Machine-learning estimates, not calculations

1. film of Lu(0001) on Pb(111): ML-predicted r2SCAN+rVV10 work of separation 2.25 J/m²
2. P63/mmc Ti2GaN(0001) on Pnma BaCO3(001): ML-predicted r2SCAN+rVV10 (remark: this method failed a lab check: work of separation) work of separation 0.43 J/m²
3. Pm-3m TiTc(100) on Im-3m Nb(110): ML-predicted r2SCAN+rVV10 work of separation 5.11 J/m²
4. Pm-3m LuPd(100) on I4/m Ti5Se4(110): ML-predicted r2SCAN+rVV10 work of separation 2.07 J/m²
5. film of Ba3P14(010) on MgGeN2(100): ML-predicted r2SCAN+rVV10 work of separation 1.03 J/m²
6. Pm-3m FeNi3(111) on P63/mmc BaAgSb(0001): ML-predicted r2SCAN+rVV10 (remark: this method failed a lab check: work of separation) work of separation 0.89 J/m²
7. film of WB2(0001) on TiIr3(111): ML-predicted r2SCAN+rVV10 work of separation 6.01 J/m²
8. I4/mmm TaNi2(112) on P63/mmc Dy(0001): ML-predicted r2SCAN+rVV10 work of separation 3.89 J/m²
9. P6/mmm FeSn(0001) on P6/mmm ZrB2(11-20): ML-predicted r2SCAN+rVV10 work of separation 4.01 J/m²
10. Pm-3m CsAu(100) on Pnnm FeAs2(101): ML-predicted r2SCAN+rVV10 work of separation 0.95 J/m²
11. film of BaWO4(001) on CsCl(110): ML-predicted r2SCAN+rVV10 work of separation 0.31 J/m²
12. film of BaO(100) on Cu3NbS4(100): ML-predicted r2SCAN+rVV10 work of separation 1.04 J/m²